Estimates for ideal, clean interfaces

Ir3Si (001) [I4/mcm] grown on CaGeN2 (110) [I-42d]
functional: surrogate r²SCAN+rVV10
remark: this method failed a lab check: work of separation
work of separation: 2.66 J/m²